Formula & Symmetry & Theory & Predicted E$_{gap}$ [eV] \\
\hline
LaCaBi$_{2}$ & P$\bar{6}$2m & ML-HSE06 hybrid DFT & 0.00 \\